Surrogate-model predictions for possibly hypothetical materials (not first-principles results):

At the ML-r2SCAN+rVV10 level, tetragonal TiH<sub>2</sub>(101) on trigonal Mg<sub>4</sub>Ta<sub>2</sub>O<sub>9</sub>(0001) (remark: this method failed a lab check) shows an interfacial work of separation of 0.7 J/m2.
At the ML-r2SCAN+U level, MnSbCrO6 in R3m (at 300 K) shows an isotope-pure lattice thermal conductivity (LTC) of 29 W m⁻¹ K⁻¹.
At the ML-DFT-r2SCAN level, amorphous Si70Mo30 oxynitride with 31% N (remark: a learned potential made the glass) shows an ε(0) of 8.
According to ML-DFT-r2SCAN, the (102) surface plane of Pd<sub>6</sub>Si<sub>5</sub> in P2<sub>1</sub>/m, No. 11 has a vacuum work function of 4.7 eV.
At the ML-DFT-r2SCAN level, CaLaPt5Ge2 in Fm-3m shows a bulk modulus B of 136 GPa.
At the ML-DFT-r2SCAN level, ScGa<sub>2</sub> deposited on Si(001), with interfacial Hf shows an interface energy per unit area of 0.6 J/m2.
At the ML-DFT-r2SCAN level, yttrium phosphate (YPO<sub>4</sub>) in I4<sub>1</sub>/amd, No. 141 (remark: without LO-TO splitting) shows an ω<sub>max</sub>(Γ) of 1065 cm⁻¹.
According to ML-DFT-r2SCAN, the (-112) surface plane of SrCuSbOSe<sub>2</sub> in P2<sub>1</sub>/m, No. 11 (from the bulk band edges) has an ionization potential (IP) of 4.6 eV.
According to ML-DFT-HSE06, C replacing As (C<sub>As</sub>) in Pd<sub>3</sub>Pb<sub>2</sub>Si<sub>3</sub>As<sub>6</sub> in I-43m, No. 217 (remark: further charges may be stable) has a (0/1-) defect level above the top of the valence band of 0.0 eV.
At the ML-DFT-r2SCAN level, CsKO in R3m, No. 160 (remark: without LO-TO splitting) shows an ω<sub>max</sub>(Γ) of 271 cm⁻¹.
At the ML-r2SCAN+U level, a neutral O vacancy defect (Vac<sub>O</sub>) in Ti<sub>3</sub>Fe<sub>2</sub>O<sub>7</sub> in Ccce, No. 68 (in the oxygen-rich limit) shows a defect formation enthalpy ΔH<sub>f</sub> of 5.4 eV.
According to ML-DFT-r2SCAN, H<sub>2</sub>TaB<sub>2</sub> in Immm, No. 71 has a plasma frequency ω<sub>p</sub> of 6.1 eV.
At the ML-DFT-r2SCAN level, the (001) surface plane of Sr<sub>2</sub>PbSe<sub>3</sub> in P-3m1, No. 164 shows a surface energy σ of 0.4 J/m2.
According to ML-DFT-r2SCAN, the (110) surface of Pt23B6 in P4mm has a surface energy σ of 1.7 J/m2.
According to ML-DFT-r2SCAN, (Ce,Ac)O<sub>x</sub>-inserted amorphous SiO<sub>2</sub>/HfO<sub>2</sub> (inserted cations: 75% Ce, 25% Ac) (remark: a learned potential made the glass; this method failed a lab check; the HfO2 is largely crystalline) has a ΔVt of -0.51 V.
At the ML-DFT-r2SCAN level, an isolated Mg solute atom in fcc aluminum shows an enthalpy of solution from the pure element of 0.3 eV.
At the ML-r2SCAN+rVV10 level, a-Ge<sub>33</sub>Sb<sub>4</sub>Te<sub>27</sub>S<sub>36</sub> (at.%) (remark: a learned potential made the glass) shows a volumetric mass density of 4.2 g/cc.
At the ML-r2SCAN+rVV10 level, the (101) surface plane of seleninyl fluoride (SeOF<sub>2</sub>) in Pca2<sub>1</sub>, No. 29 shows a surface energy σ of 0.2 J/m2.
At the ML-r2SCAN+rVV10 with HSE06 band edges level, a film of cubic MgAu(100) on half-Heusler LiAlSi(110) (remark: this method failed a lab check) shows a Φ<sub>Bn</sub> of 0.2 eV.
At the ML-DFT-r2SCAN level, the (100) surface plane of RbBaLuSeO<sub>6</sub> in F-43m, No. 216 shows an ionization potential (IP) of 4.1 eV.
According to ML-r2SCAN+rVV10, a-Sn<sub>19</sub>S<sub>81</sub> (at.%) (remark: a learned potential made the glass) has an E of 16 GPa.
At the ML-r2SCAN+rVV10 with HSE06 band edges level, Pm-3m PrCd(110) on Cmcm MgTi2O5(001) (remark: this method failed a lab check; 4f levels left out) shows a Φ<sub>Bn</sub> of 0.4 eV.
According to ML-DFT-r2SCAN, PdNi<sub>2</sub>Bi<sub>2</sub> in C2/c, No. 15 has a ρ(300 K) of 34 micro-ohm cm.
According to an ML model of a dielectric-dependent hybrid + spin-orbit coupling, the PbZr<sub>0.5</sub>Hf<sub>0.5</sub>O<sub>3</sub>/LaLuO<sub>3</sub> interface, (001) orientation, at the in-plane lattice constant of K<sub>0.5</sub>Na<sub>0.5</sub>NbO<sub>3</sub> (remark: this method failed a lab check) has an electron barrier from the first layer into the second layer of 3.3 eV.
At the ML-DFT-r2SCAN level, an isolated Ba solute atom in gold (Au) in Fm-3m, No. 225 shows an enthalpy of solution from the pure element of -0.3 eV.
According to ML-r2SCAN+rVV10 with HSE06 band edges, a film of cubic HfRu(110) on tetragonal AlInAs<sub>2</sub>(001) [zincblende (100)] (remark: this method failed a lab check) has a Φ<sub>Bn</sub> of 0.6 eV.
At the ML-DFT-r2SCAN level, YHf<sub>10</sub>ZrIn<sub>6</sub>Sn<sub>6</sub> in Amm2, No. 38 shows a plasma frequency ω<sub>p</sub> of 2.9 eV.
According to ML-DFT-r2SCAN, Zr25Pd27Sn26 in R3 has an estimated energy gap of 0.0 eV.
According to ML-r2SCAN+rVV10 with HSE06 band edges, P4/mmm FePt(001) on P4/nmm CaHCl(001) (remark: this method failed a lab check) has a Φ<sub>Bn</sub> of 1.9 eV.
According to ML-DFT-r2SCAN, a-SnO<sub>2</sub>–Ga<sub>2</sub>O<sub>3</sub> (91.3 mol% SnO<sub>2</sub>, 8.7 mol% Ga<sub>2</sub>O<sub>3</sub>) (remark: a learned potential made the glass) has an ε(0) of 14.
At the ML-r2SCAN+rVV10 with HSE06 band edges level, a film of hexagonal Ti(0001) on cubic Sc<sub>4</sub>C<sub>3</sub>(110) (remark: this method failed a lab check) shows a Φ<sub>Bn</sub> of 0.6 eV.
According to ML-DFT-r2SCAN, the (13-41) surface plane of Pr<sub>2</sub>Zn<sub>2</sub>NiIr<sub>2</sub>Au<sub>14</sub> in R3, No. 146 has a vacuum work function of 4.5 eV.